Estimated by a model fitted to DFT

Within ML-estimated r²SCAN+rVV10, monoclinic LuNbO4(22-1)/cubic Si(111) is found to have a work of separation (WoS) of 1.9 J m⁻².
cubic LaPb3(110)/rhombohedral Th3N4(0001) was studied in ML-estimated r²SCAN+rVV10 (remark: this method failed a lab check: work of separation), where its work of separation (WoS) equals 1.15 J m⁻².